Surrogate-model predictions

With surrogate r²SCAN+rVV10, we obtain for a Pb(100)/Si2CN4(100) stack (remark: this method failed a lab check: work of separation) an interface separation energy of 0.62 J/m^2. With surrogate r²SCAN+rVV10, we obtain for Sr(001) on an YVO4(110) substrate (remark: this method failed a lab check: a work of adhesion's change between two substrates) a work of interfacial separation per unit area of 1.08 J/m^2.